Rough figures, taken from calculations and perturbed at random

A complex of Zn on the Sn sublattice and N substituting for O at nearest-neighbour separation in tetragonal rutile SnO2 was studied in approximate HSE06 (remark: N_O–Zn_Sn(+5) may not be converged; N_O(+4) may not be converged; the host may rearrange around N_O(+4)), where its pair binding energy (N_O(+4) + Zn_Sn(+1) → N_O–Zn_Sn(+5)) equals 5.27 eV. Within approximate HSE06, beryllium substituting for aluminum paired with titanium substituting for aluminum in wurtzite AlN (P63mc) is found to have a binding energy (positive if they attract) (between neutral defects) of 2.78 eV. Within approximate HSE06, a nearest-neighbor pair of a Ta_Hf substitution and S in place of one O atom in monoclinic HfO2 (P21/c) (remark: a level of S_O–Ta_Hf may be missing) is found to have a binding energy (positive if they attract) (S_O(0) + Ta_Hf(0) → S_O–Ta_Hf(0)) of 0.09 eV. Within approximate HSE06, the Al_Si-H_i complex in 4H-SiC is found to have a binding energy (positive if they attract) (Fermi level at the valence band's top) of 1.05 eV. Within approximate HSE06, Ga on the Mg sublattice and Li substituting for Mg on neighbouring sites in MgO (Fm-3m) is found to have a binding energy associated with Ga_Mg(+1) + Li_Mg(-1) → Ga_Mg–Li_Mg(0) of 0.56 eV. Mg on C's site next to N on C's site in diamond was studied in approximate HSE06, where its binding energy (positive if they attract) (Fermi level at the conduction band's bottom) equals 2.29 eV. Within approximate HSE06, Sr occupying one Hf site as a nearest neighbour of W occupying one Hf site in Hf0.5Zr0.5O2 in hafnia's polar orthorhombic form, with Hf and Zr in alternate (001) planes (remark: some electrons of Sr_Hf–W_Hf(-5) may be the host's own; Sr_Hf–W_Hf(-5) may not be converged; some electrons of W_Hf(-3) may be the host's own) is found to have a binding energy (positive if they attract) (Sr_Hf(-2) + W_Hf(-3) → Sr_Hf–W_Hf(-5)) of -0.61 eV. Within approximate HSE06, boron substituting for silicon paired with a nickel atom at an interstitial site in silicon is found to have a binding energy for B_Si(-1) + Ni_i(0) → B_Si–Ni_i(-1) of 0.35 eV. Within approximate HSE06, a complex of a vacancy on the P sublattice and substitutional Cd on the In site at nearest-neighbour separation in zinc-blende InP is found to have a defect-pair binding energy for Cd_In(-1) + v_P(+3) → Cd_In–v_P(+2) of 1.62 eV. Cl on S's site next to Mo on W's site in 2H-WS2 was studied in approximate HSE06, where its energy lowering upon pairing, Cl_S(0) + Mo_W(0) → Cl_S–Mo_W(0) equals 0.05 eV. Within approximate HSE06, a complex of substitutional silver on the zinc sublattice and sodium at a zinc site in zinc-blende ZnS is found to have an equilibrium binding energy at the conduction band's bottom of -0.36 eV. Substitutional lanthanum on the calcium sublattice next to a La_Ca substitution in fluorite CaF2 was studied in approximate HSE06, where its binding energy with pair and constituents neutral equals 1.17 eV. Interstitial F next to interstitial O in SiGe, ordered as zinc blende (the real alloy is random) was studied in approximate HSE06 (remark: F_i can rearrange into a lower defect), where its binding energy, neutral complex from neutral partners equals 0.85 eV. F substituting for N directly beside a vacant Ga site in wurtzite GaN was studied in approximate HSE06, where its reaction energy gain for F_N(+2) + v_Ga(-2) → F_N–v_Ga(0) equals 3.89 eV. Within approximate HSE06, a complex of substitutional Hf on the Y site and substitutional F on the O site at nearest-neighbour separation in bixbyite Y2O3 is found to have a binding energy (positive if they attract) (Fermi level at the conduction band's bottom) of 0.11 eV. Within approximate HSE06, an empty Si lattice site as a nearest neighbour of the Ti-on-Si substitution in β-Si3N4 (remark: the host may rearrange around Ti_Si–v_Si(-2); Ti_Si–v_Si can rearrange into a lower defect; v_Si can rearrange into a lower defect) is found to have a binding energy for Ti_Si(0) + v_Si(-2) → Ti_Si–v_Si(-2) of 0.66 eV. Within approximate HSE06, one H atom in an interstitial position adjacent to an empty Zn lattice site in ZnTe (F-43m) is found to have a pair binding energy for a Fermi level at mid-gap of 1.3 eV. As on Si's site next to Ga on Si's site in α-quartz SiO2 was studied in approximate HSE06, where its binding energy of the pair in charge state +1 equals 0.29 eV. Within approximate HSE06, a vacant oxygen site beside yttrium substituting for aluminum in α-Al2O3 (R-3c) is found to have an energy lowering upon pairing, Y_Al(0) + v_O(0) → Y_Al–v_O(0) of 0.62 eV. Within approximate HSE06, the N_As-Se_As pair in zinc-blende GaAs is found to have a binding energy (positive if they attract) (N_As(0) + Se_As(+1) → N_As–Se_As(+1)) of -0.29 eV. N at an O site paired with a missing O atom in argutite (GeO2) was studied in approximate HSE06, where its charge-neutral pair binding energy equals 0.66 eV. Within approximate HSE06, a vacancy on the O sublattice directly beside the F_O substitutional defect in zincite (ZnO) is found to have a binding energy (positive if they attract) (Fermi level at the conduction band's bottom) of -0.19 eV. The O vacancy paired with interstitial H in beta-Ga2O3 (C2/m) was studied in approximate HSE06, where its binding energy with the Fermi level at the host's own trapped hole's level equals -0.31 eV. Within approximate HSE06, a nearest-neighbor pair of a V_Al vacancy and a Si_Al substitution in zinc-blende AlAs (remark: Si_Al–v_Al can rearrange into a lower defect; v_Al can rearrange into a lower defect) is found to have a binding energy (positive if they attract) (Si_Al(+1) + v_Al(-3) → Si_Al–v_Al(-2)) of 1.16 eV.